Surrogate-model predictions

Formula & Case & Theory & Migration barrier [eV] \\
\hline
bixbyite yttria & migration of the boron interstitial, q=+3 & estimated r2SCAN & 2.02 \\